ML estimates for materials that may not exist (not simulated directly):

When the interface between crystalline Ti₃ScC₄ and a-SiO₂ is calculated with ML-r²SCAN (remark: a learned potential made the glass; this method failed a lab check), the metal gate effective work function is 3.6 eV.

When the interface between crystalline TaC and a-Al₂O₃ is calculated with ML-r²SCAN (remark: a learned potential made the glass; this method failed a lab check), the metal gate effective work function is 3.8 eV.

When the interface between crystalline PbWC₂ and a-ZrO₂ is calculated with ML-r²SCAN (remark: a learned potential made the glass; this method failed a lab check), the metal gate effective work function is 4.3 eV.

When Co3Hf on amorphous ZrO2 is calculated with ML-r²SCAN (remark: a learned potential made the glass; this method failed a lab check), the metal gate effective work function is 4.0 eV.

When the interface between Ir₃Ba and a-SiO₂ is calculated with ML-r²SCAN (remark: a learned potential made the glass; this method failed a lab check), the metal gate effective work function is 3.0 eV.

We ran ML-r²SCAN on Ta3Y on amorphous HfSiO4 (remark: a learned potential made the glass; this method failed a lab check) and found that its metal gate effective work function is 3.7 eV.

When the interface between ScCu and a-HfO₂, with 7 interfacial O atoms per nm² is calculated with ML-r²SCAN (remark: a learned potential made the glass; this method failed a lab check), the metal gate effective work function is 3.5 eV.

We ran ML-r²SCAN on the interface between crystalline V₃Hf and a-Al₂O₃ (remark: a learned potential made the glass; this method failed a lab check) and found that its metal gate effective work function is 3.6 eV.

We ran ML-r²SCAN on the interface between crystalline Ru₃Al and a-ZrO₂ (remark: a learned potential made the glass; this method failed a lab check) and found that its metal gate effective work function is 4.3 eV.

We ran ML-r²SCAN on the interface between crystalline AuNb and a-Al₂O₃, with 7 interfacial O atoms per nm² (remark: a learned potential made the glass; this method failed a lab check) and found that its metal gate effective work function is 4.9 eV.

When the interface between crystalline TaTiN₂ and a-SiO₂ is calculated with ML-r²SCAN (remark: a learned potential made the glass; this method failed a lab check), the metal gate effective work function is 4.8 eV.

When crystalline Cu on amorphous ZrO2 is calculated with ML-r²SCAN (remark: a learned potential made the glass; this method failed a lab check), the metal gate effective work function is 4.2 eV.

We ran ML-r²SCAN on Re3Mn on amorphous HfSiO4 (remark: a learned potential made the glass; this method failed a lab check) and found that its metal gate effective work function is 4.4 eV.

When the interface between RhTi and a-ZrO₂, with 4.5 interfacial O atoms per nm² is calculated with ML-r²SCAN (remark: a learned potential made the glass; this method failed a lab check), the metal gate effective work function is 4.0 eV.

We ran ML-r²SCAN on the interface between crystalline Pd₃Ir and a-HfO₂ (remark: a learned potential made the glass; this method failed a lab check) and found that its metal gate effective work function is 5.1 eV.

When crystalline Cr3CdN4 on amorphous Al2O3 with 7 O/nm² between them is calculated with ML-r²SCAN (remark: a learned potential made the glass; this method failed a lab check), the metal gate effective work function is 5.7 eV.

When largely disordered Ni3Zr on amorphous HfSiO4 is calculated with ML-r²SCAN (remark: a learned potential made the glass; this method failed a lab check), the metal gate effective work function is 4.1 eV.

When the interface between Cd₃Ir and a-Al₂O₃ is calculated with ML-r²SCAN (remark: a learned potential made the glass; this method failed a lab check), the metal gate effective work function is 3.9 eV.

When Al3Ir on amorphous HfO2 with 4.5 O/nm² between them is calculated with ML-r²SCAN (remark: a learned potential made the glass; this method failed a lab check), the metal gate effective work function is 3.6 eV.

We ran ML-r²SCAN on Ba3W on amorphous ZrO2 (remark: a learned potential made the glass; this method failed a lab check) and found that its metal gate effective work function is 3.5 eV.

When the interface between Ta₃Hf and a-HfSiO₄, with 4.5 interfacial O atoms per nm² is calculated with ML-r²SCAN (remark: a learned potential made the glass; this method failed a lab check), the metal gate effective work function is 4.1 eV.

We ran ML-r²SCAN on the interface between crystalline OsPt and a-Al₂O₃ (remark: a learned potential made the glass; this method failed a lab check) and found that its metal gate effective work function is 5.4 eV.

When the interface between CrSi₃ and a-ZrO₂, with 4.5 interfacial O atoms per nm² is calculated with ML-r²SCAN (remark: a learned potential made the glass; this method failed a lab check), the metal gate effective work function is 4.0 eV.

We ran ML-r²SCAN on the interface between crystalline Zr₃GaN₄ and a-ZrO₂ (remark: a learned potential made the glass; this method failed a lab check) and found that its metal gate effective work function is 3.7 eV.

We ran ML-r²SCAN on the interface between Ca₃Ti and a-Al₂O₃, with 4.5 interfacial O atoms per nm² (remark: a learned potential made the glass; this method failed a lab check) and found that its metal gate effective work function is 3.2 eV.

We ran ML-r²SCAN on the interface between Tc₃Zr and a-Al₂O₃ (remark: a learned potential made the glass; this method failed a lab check) and found that its metal gate effective work function is 4.0 eV.

We ran ML-r²SCAN on the interface between Al₃Mo and a-ZrO₂ (remark: a learned potential made the glass; this method failed a lab check) and found that its metal gate effective work function is 3.7 eV.

When the interface between crystalline Ni₃Tc and a-ZrO₂ is calculated with ML-r²SCAN (remark: a learned potential made the glass; this method failed a lab check), the metal gate effective work function is 4.4 eV.

We ran ML-r²SCAN on the interface between SrW and a-ZrO₂ (remark: a learned potential made the glass; this method failed a lab check) and found that its metal gate effective work function is 3.5 eV.

We ran ML-r²SCAN on the interface between AlMg and a-HfO₂ (remark: a learned potential made the glass; this method failed a lab check) and found that its metal gate effective work function is 3.3 eV.

We ran ML-r²SCAN on the interface between crystalline HfYN₂ and a-Al₂O₃, with 4.5 interfacial O atoms per nm² (remark: a learned potential made the glass; this method failed a lab check) and found that its metal gate effective work function is 4.1 eV.

We ran ML-r²SCAN on the interface between largely disordered Ni₃Sr and a-Al₂O₃ (remark: a learned potential made the glass; this method failed a lab check) and found that its metal gate effective work function is 3.4 eV.